Estimates, from a fitted model

Each compound, then its ML-estimated energy gap [eV]
Ba₃NaMnCuO₈ (I4/mmm) | 1.09
LaOs2H7Ag | 2.04
SrS0.9O0.1 | 4.13
La₄S₃O₄ | 2.79
CeInSe₀.₆S₁.₄O (P4/nmm) | 1.35
Sr2SnPbS4 (Pmn21) | 1.78
BaTi(GeO3)3 | 3.93
Sn₂AuS₀.₈₃Se₁.₁₇Br₃ | 2.01
K₂Rb₃Sm₃Gd₂Te₁₀ | 2.07
ordered GaSi₀.₅Sn₀.₅Te₃ | 0.91
AgH3(SeO3)2 | 4.03
Li0.9Pt0.1ZnBi | 0.15
Ba2TlCu3S5 (C2/m) | 0.83
PdCl₄ | 1.42
YbBa₂O₄ | 3.07
Fe₀.₉Cr₀.₁P₄ (C2/c) | 0.20
Cs2AgBiBr4.6I1.4 | 2.18
Cu₂Sn₀.₆₁Si₀.₃₉S₃ | 1.40
Ga₀.₁₅Fe₁.₈₅O₃ | 2.25
PbIrO₂Br (Cmcm) | 1.81
BAsSe₄ | 1.70
BSb0.97O0.03 | 1.17
RbSrB₅O₉ | 4.40
SrY₂CoO₅ | 2.29
SeRuS | 1.14
Ho₃Y₂Rh₃O₁₂ | 1.92
HfSe₁.₁S₀.₉ | 1.49
K2TiAg2S3.7Se0.3 | 2.18
CsNbS₃ | 1.28
CsZn5Cd2As5 | 0.67
Ba₂EuSe₃ | 2.32
Dy₄GaBiS₉ | 2.01